Output of a DFT surrogate for possibly hypothetical materials

* Cu2NbNiO6 in R-3m: ML-DFT-HSE06 net spin moment 0.087 μ_B/atom